{"formula": "AgSrF3", "sg": "R-3", "xc": "ML-r2SCAN", "hole effective mass [m_e]": 12.9}
{"formula": "C15H12N2O4S", "sg": "P-1, triclinic", "xc": "ML-r2SCAN+rVV10", "hole effective mass [m_e]": 9.1}
{"formula": "CaBeO2", "sg": "Pna21", "xc": "ML-r2SCAN", "hole effective mass [m_e]": 2.53}
{"formula": "Sr4Ca2Te3Se3", "sg": "R3, rhombohedral", "xc": "ML-r2SCAN", "hole effective mass [m_e]": 0.72}
{"formula": "Sc6Ga6O17", "sg": "P-1, triclinic", "xc": "ML-r2SCAN", "hole effective mass [m_e]": 3.16}
{"formula": "C12H12ErNaO12", "sg": "C2221, orthorhombic", "xc": "ML-r2SCAN+rVV10", "hole effective mass [m_e]": 3.3}
{"formula": "CsB6O9F", "sg": "Pna21, orthorhombic", "xc": "ML-r2SCAN", "hole effective mass [m_e]": 12.5}
{"formula": "BaPbS2", "sg": "C2/c", "xc": "ML-HSE06 with spin-orbit coupling where it matters, averaged at 300 K, over all directions", "avg. m_h* at the HSE06 level [m_e]": 0.60}
{"formula": "Fe2Te3RhSe6O27", "sg": "P-1, triclinic", "xc": "ML-r2SCAN+U", "hole effective mass [m_e]": 14.5}
{"formula": "Mg2Al8SiSnP12", "sg": "P-1, triclinic", "xc": "ML-r2SCAN", "hole effective mass [m_e]": 0.98}
{"formula": "Ba11Nb6S28", "sg": "P1, triclinic", "xc": "ML-r2SCAN+rVV10", "hole effective mass [m_e]": 3.4}
{"formula": "La7B8HO23", "sg": "I41/acd", "xc": "ML-r2SCAN", "hole effective mass [m_e]": 6.6}
{"formula": "Sr2K2BiAsO", "sg": "I4mm, tetragonal", "xc": "ML-r2SCAN+rVV10", "hole effective mass [m_e]": 0.48}
{"formula": "MgGa4TeS6", "sg": "P21, monoclinic", "xc": "ML-r2SCAN+rVV10", "hole effective mass [m_e]": 1.55}
{"formula": "Mn10Ge2Sb2Cl3O22", "sg": "Pbcn, orthorhombic", "xc": "ML-r2SCAN+U", "hole effective mass [m_e]": 12.1}
{"formula": "Ta3Mo3Se2I8Br6", "sg": "P3m1, trigonal", "xc": "ML-r2SCAN+rVV10", "hole effective mass [m_e]": 7.2}
{"formula": "SrGeTe2", "sg": "P4/mmm, tetragonal", "xc": "ML-r2SCAN+rVV10", "hole effective mass [m_e]": 0.162}
{"formula": "Ba4SnSiS8", "sg": "Pmc21, orthorhombic", "xc": "ML-r2SCAN+rVV10", "hole effective mass [m_e]": 2.46}
{"formula": "V2LaO6", "sg": "P42nm, tetragonal", "xc": "ML-r2SCAN+U", "hole effective mass [m_e]": 9.5}
{"formula": "LaY(AsO4)2", "sg": "R3m", "xc": "ML-r2SCAN", "hole effective mass [m_e]": 3.7}
{"formula": "Cs2LiBiCl6", "sg": "Fm-3m", "xc": "ML-r2SCAN+rVV10", "hole effective mass [m_e]": 1.73}
{"formula": "arsenic oxytrifluoride (AsOF3)", "sg": "P41, tetragonal", "xc": "ML-r2SCAN", "hole effective mass [m_e]": 14.3}
{"formula": "C10H12MnN2O8S2", "sg": "P21/c, monoclinic", "xc": "ML-r2SCAN+rVV10", "hole effective mass [m_e]": 16.1}
{"formula": "Ga3BAs3PO16", "sg": "P21", "xc": "ML-r2SCAN+U", "hole effective mass [m_e]": 14.0}
{"formula": "Cr6Ni3H29C26N5O9", "sg": "P21/c, monoclinic", "xc": "ML-r2SCAN+rVV10", "hole effective mass [m_e]": 10.7}
{"formula": "Nd(WO4)(OH)", "sg": "P21/c, monoclinic", "xc": "ML-r2SCAN", "hole effective mass [m_e]": 4.9}
{"formula": "K2ZnCr2O8", "sg": "R-3m, rhombohedral", "xc": "ML-r2SCAN", "hole effective mass [m_e]": 3.05}
{"formula": "BeGaSiP3", "sg": "P2221, orthorhombic", "xc": "ML-r2SCAN+rVV10", "hole effective mass [m_e]": 0.48}
{"formula": "TlDyTe2", "sg": "R-3m, rhombohedral", "xc": "ML-r2SCAN+rVV10", "hole effective mass [m_e]": 0.216}
{"formula": "RaZnMnF6", "sg": "P312, trigonal", "xc": "ML-r2SCAN+U", "hole effective mass [m_e]": 15.6}
{"formula": "AgNbO2F2", "sg": "Cmmm, orthorhombic", "xc": "ML-r2SCAN", "hole effective mass [m_e]": 2.24}
{"formula": "C10H14NO5P", "sg": "P21, monoclinic", "xc": "ML-r2SCAN+rVV10, averaged at 300 K", "avg. m_h* [m_e]": 8.4}